The numbers that follow are not calculations or measurements: all are machine-learned estimates of what the specified method would give. Some random noise has been added.

Property: binding energy (positive if they attract) (between neutral defects); system: a pair made of Si incorporated on the Sr sublattice and a Cl interstitial in antiferrodistortive STO; ML-DFT-HSE06 value: about 6.6 eV.
Method: ML-DFT-r2SCAN; property: segregation energy (energy change on moving the dopant from inside the semiconductor to its most stable interface site); structure: Be occupying one Si site sitting between the Ta2Si film and the Si(001) surface (remark: an idealized interface); value: about -2.41 eV.
The ML-DFT-r2SCAN data give the solute segregation energy (energy with the dopant at its preferred interface site less that with it in the semiconductor) for the Zn_Si substitutional defect at the boundary between Si(111) and a film of Ti2Ga3 (remark: an idealized interface) as -1.4 eV.
[ML-DFT-HSE06] The pair binding energy (neutral pair from neutral constituents, > 0 is attractive) for the W(i)–Co(Si) center in elemental silicon (Si) is 2.3 eV.
Q: What is the ML-DFT-HSE06 pair binding energy (positive means attraction) for neutral defects for a substitutional Ca atom adjacent to a substitutional H atom in elemental silicon? A: 3.2 eV.
With ML-DFT-r2SCAN, the interface segregation energy (lowest-energy interface site minus semiconductor bulk site) for Be at a site normally held by Si in the interfacial region of ErSb/SiGe(110) (remark: an idealized interface) is -0.8 eV.
